compound & space group & functional & remark & result \\
\hline
Ge$_{0.42}$S$_{0.34}$Sn$_{0.24}$ glass & - & ML-r2SCAN meta-GGA & a learned potential made the glass & ε(0) 29.0 \\
PtNiLaGeSb & P4/nmm, tetragonal & ML-r2SCAN meta-GGA & - & predicted E$_{gap}$ 0.00 eV \\
Ge15H13N3O2Te & P-1 & ML-r2SCAN+rVV10 & - & formation energy -0.18 eV per atom \\
Al$_{5}$W (11$\bar{2}$0) surface & P6$_{3}$22, hexagonal & ML-r2SCAN meta-GGA & - & surface formation energy 1.66 J m-2 \\